Approximate values from a learned model for possibly hypothetical materials (not simulated directly)

## MgIn₂Ga₂Cu₄HgS₁₀ (space group No. 82)
ML-r²SCAN results
electronic permittivity: 7.77

## Zr3Mn9Nb7Ge10 (space group R-3m)
ML-r²SCAN results
remark: without LO-TO splitting
top optical phonon: 316 cm-1

## InPt–a-HfO₂ interface
ML-r²SCAN results
remark: a learned potential made the glass; this method failed a lab check
effective work function: 4.19 eV

## RbLiZn₃O₄ (space group No. 8)
ML-HSE06 results
predicted band gap: 3.27 eV

## MoN2 (space group C2/m)
ML-r²SCAN results
energy of formation: -0.26 eV/atom

## BaSn3O4 (space group P-62c), interstitial S
an ML model of the study of a defect (r²SCAN, against HSE06's band edges) results
remark: further charges may be stable
defect's formation energy in mid-gap, under the growth that favours it: 2.41 eV

## amorphous Si73Sc23Ti4 oxynitride with 5% N
ML-r²SCAN results
remark: a learned potential made the glass
predicted gap with tail states: 3.35 eV

## HfCo₆As₄ (space group No. 187)
ML-r²SCAN results
bulk modulus: 180 GPa

## Li₅Ca₄Ta₂Si₂Ag₅Te₁₀ (space group No. 15)
ML-r²SCANh results
predicted band gap: 1.29 eV

## CaGeO3 (space group P-1), Cl on O's site, in the growth that favours it most
ML-r²SCAN with HSE06 band edges results
remark: further charges may be stable
formation energy with Fermi level in mid gap: 1.10 eV

## Pd(111)/monolayer GaTe junction
ML-r²SCAN+rVV10 results
unrelaxed work of separation: 1.44 J/m²

## CsTaCl₆ (space group No. 15)
ML-r²SCAN and r²SCAN+rVV10 results
static permittivity: 6.30